# Values estimated by a neural network for materials that may not exist

We ran ML-DFT-r2SCAN on F₈Li₂Sr (space group No. 97) and found that its largest thin-film piezoelectric coefficient e_31,f is 0.15 C/m2.

When AlNaSe₄Si (space group No. 8) is calculated with ML-DFT-r2SCAN, the largest thin-film piezoelectric coefficient e_31,f is 0.4 C/m2.

When Ag₃Ga₃OS₂Se₃ (space group No. 1) is calculated with ML-DFT-r2SCAN, the largest thin-film piezoelectric coefficient e_31,f is 0.4 C/m2.

We ran ML-DFT-r2SCAN on Ni3B2N4 (space group P212121) and found that its largest thin-film piezoelectric coefficient e_31,f is 0.35 C/m2.

When Ba₅O₁₀V₂ (space group No. 9) is calculated with ML-DFT-r2SCAN, the largest thin-film piezoelectric coefficient e_31,f is 0.5 C/m2.

We ran ML-DFT-r2SCAN on AsSbSr₂Zn (space group No. 36) and found that its largest thin-film piezoelectric coefficient e_31,f is 0.4 C/m2.

We ran ML-r2SCAN+rVV10 and r2SCAN on GeSe (space group No. 186) and found that its largest thin-film piezoelectric coefficient e_31,f is 0.5 C/m2.

When CdMgP₄Si₂ (space group No. 82) is calculated with ML-DFT-r2SCAN, the largest thin-film piezoelectric coefficient e_31,f is 0.18 C/m2.

When AgAl₃Se₅ (space group No. 1) is calculated with ML-DFT-r2SCAN, the largest thin-film piezoelectric coefficient e_31,f is 0.21 C/m2.

When Ag₂CdGeO₂Te₂ (space group No. 5) is calculated with ML-r2SCAN+rVV10 and r2SCAN, the largest thin-film piezoelectric coefficient e_31,f is 0.5 C/m2.

When Au₂BaOS₃Sn (space group No. 1) is calculated with ML-r2SCAN+rVV10 and r2SCAN, the largest thin-film piezoelectric coefficient e_31,f is 0.30 C/m2.

We ran ML-DFT-r2SCAN on SrAlSi5O2N7 (space group P1) and found that its largest thin-film piezoelectric coefficient e_31,f is 2.0 C/m2.

When AgBi₅O₄Se₄ (space group No. 216) is calculated with ML-r2SCAN+rVV10 and r2SCAN, the largest thin-film piezoelectric coefficient e_31,f is 0.6 C/m2.

We ran ML-DFT-r2SCAN on Al₂As₃Ga₃S₃ (space group No. 25) and found that its largest thin-film piezoelectric coefficient e_31,f is 0.24 C/m2.

When Li2Al2GeS6 (space group Fdd2) is calculated with ML-DFT-r2SCAN, the largest thin-film piezoelectric coefficient e_31,f is 0.33 C/m2.

We ran ML-DFT-r2SCAN on GaIr₂Nb₂Sb (space group No. 122) and found that its largest thin-film piezoelectric coefficient e_31,f is 0.6 C/m2.

We ran ML-r2SCAN+rVV10 and r2SCAN on CdInSSb (space group No. 160) and found that its largest thin-film piezoelectric coefficient e_31,f is 0.12 C/m2.

When AgInSSe (space group No. 24) is calculated with ML-DFT-r2SCAN, the largest thin-film piezoelectric coefficient e_31,f is 0.4 C/m2.

When MoNb₁₂O₃₃ (space group No. 5) is calculated with ML-DFT-r2SCAN, the largest thin-film piezoelectric coefficient e_31,f is 0.6 C/m2.

We ran ML-DFT-r2SCAN on RhAsS (space group P213) and found that its largest thin-film piezoelectric coefficient e_31,f is 0.15 C/m2.

When Mg2ZnAsP (space group Cmc21) is calculated with ML-DFT-r2SCAN, the largest thin-film piezoelectric coefficient e_31,f is 1.0 C/m2.

When Ag2Ga2Te3S (space group C2) is calculated with ML-r2SCAN+rVV10 and r2SCAN, the largest thin-film piezoelectric coefficient e_31,f is 0.24 C/m2.

We ran ML-DFT-r2SCAN on CaO₉Sr₂Y₄ (space group No. 25) and found that its largest thin-film piezoelectric coefficient e_31,f is 0.27 C/m2.

When Ca₇O₃₂PdSr₂₄ (space group No. 160) is calculated with ML-DFT-r2SCAN, the largest thin-film piezoelectric coefficient e_31,f is 0.13 C/m2.